These calculated values have been blurred a little, so none is exact

formula & symmetry & case & method & remark & result \\
\hline
alpha-quartz SiO2 & P3221 & Ge on Si's site next to P on Si's site & approximate HSE06 & the host may rearrange around Ge_Si–P_Si(-1) & binding energy (positive if they attract) (Fermi level at the conduction band's bottom) 0.33 eV \\
HfO2 & - & Fe on interstitial sites carrying total charge +3, polar orthorhombic, unpaired electrons: 1 & approximate r2SCAN & If the spin changes on the way, to 5 unpaired electrons, the barrier in r2SCAN could be as low as 2.20 eV; If the spin changes on the way, to 5 unpaired electrons, the barrier in HSE06 could be as low as 2.04 eV; If the spin changes on the way, to 3 unpaired electrons, the barrier in r2SCAN in the smaller cell could be as low as 2.30 eV & migration enthalpy (along [0 0 1]) 2.72 eV \\